cubic NiZn3(111) surface (space group Pm-3m) by ML-RPBE → energy of adsorption of CO (GGA-RPBE) -0.96 eV
tetragonal CuNiBi2(102) surface (space group P4/mmm) by an ML model of the study of adsorption in HSE06 (starting from r2SCAN's structures) → HSE06 adsorption energy of CO -1.21 eV
Y5C3As (space group Pbam), (100) surface by ML-RPBE → RPBE adsorption energy of H -0.90 eV
hexagonal Zr2SiC(10-10) surface (space group P6_3/mmc) by ML-BEEF-vdW, on RPBE's structures → adsorption energy ΔE_H calculated with the BEEF-vdW functional -0.40 eV